Within ML-r²SCAN+rVV10, Pm-3m LaPb3(110) on Pm-3m YPt3(111) (remark: this method failed a lab check) is found to have an interface separation energy of 2.4 J/m².

Within ML-r²SCAN+rVV10, MnTiO3(01-12) on top of LaRh(010) (remark: this method failed a lab check) is found to have an interface separation energy of 1.7 J/m².

Within ML-r²SCAN+rVV10, Fm-3m TbAs(100) on Pmc21 AlInN2(010) [wurtzite (10-10)] (remark: this method failed a lab check) is found to have an interface separation energy of 1.3 J/m².

R-3m KYS2(10-14) on Pm-3m HoRh(110) was studied in ML-r²SCAN+rVV10 (remark: this method failed a lab check), where its interface separation energy equals 1.2 J/m².

LaOF(100) on top of BaZrO3(100) was studied in ML-r²SCAN+rVV10 (remark: this method failed a lab check), where its interface separation energy equals 1.8 J/m².

Within ML-r²SCAN+rVV10, InGaN2(100) [wurtzite (11-20)] on top of trigonal La2O3(01-11) (remark: this method failed a lab check) is found to have an interface separation energy of 1.8 J/m².

Within ML-r²SCAN+rVV10, Gd3NbO7(010) on top of RbLaO2(10-14) (remark: this method failed a lab check) is found to have an interface separation energy of 1.0 J/m².

Mo3Al2C(110) on top of KTbS2(10-14) was studied in ML-r²SCAN+rVV10 (remark: this method failed a lab check), where its interface separation energy equals 1.3 J/m².